Estimated by a model fitted to DFT

## β-silicon nitride (No. 176), tin–germanium defect pair (Sn_Si–Ge_Si)
surrogate HSE06 results
Eb (positive means attraction) for Ge_Si^0 + Sn_Si^-2 -> (Ge_Si-Sn_Si)^-2: 0.07 eV

## monoclinic HfZrO4 (HZO) (No. 7), vacancy–cadmium defect pair (V_Zr–Cd_Zr), ordered alloy phase
ML-predicted HSE06 results
Eb (positive means attraction) for neutral pair from neutral constituents: 1.23 eV

## alpha-Al2O3 (R-3c), As on O's site next to Fe on Al's site
ML-predicted HSE06 results
Eb (positive means attraction) for As_O^+3 + Fe_Al^0 -> (As_O-Fe_Al)^+3: 1.37 eV

## cubic BN (boron nitride) (No. 216), iron–titanium defect pair (Fe_i–Ti_B)
ML-HSE06 results
Eb (positive means attraction) for Ti_B^-1 + Fe_i^0 -> (Ti_B-Fe_i)^-1: 1.68 eV